Estimates, from a fitted model

Columns: ML-estimated fundamental gap [eV]; ML-estimated elastic modulus E [GPa]; ML-estimated thermal conductivity κ [W/(m K)]; ML-estimated volume per atom [Å³]; ML-estimated enthalpy of formation from the elements [eV/atom]
CsGd2Ag3O5 = 3.05 70 1.58 18.3 -2.01
Cu0.5GePb1.75Se3.99O0.01 = 1.07 42.2 0.451 26 -0.42
Y2Sn6Ge2Se10S9 = 1.66 37.5 0.95 26 -0.71
EuTmAgPtSe5 = 0.86 62 0.83 23 -1.22
B2MoO6 = 3.35 63 6.6 11.9 -2.27
Te4Pd2WO18 = 2.27 129 4.19 12.8 -1.11
GaAs0.17N0.83 = 2.13 228 23.1 13.0 -0.57
Rb2HgH4Se2O2 = 2.33 21.7 0.77 19.3 -0.90
Zr0.6Ge0.4O2 = 5.39 261 6.5 10.6 -3.08
Co1.96Zn0.04O3 = 1.47 238 11.5 9.2 -1.27
CsMnC3S3 = 2.62 23.0 1.76 23 -0.31
Ba2ScAlTe5 = 1.33 44.3 0.68 34 -1.48
Ag12HgP6SeS21 = 2.35 34.4 0.265 22 -0.29
ScTlS0.8Te1.2 [R-3m, no. 166] = 0.81 59 1.01 27 -1.23
FeCuSe0.5S1.5 = 0.40 63 7.6 18.9 -0.48
YCuOTe = 2.16 81 2.28 18.4 -2.02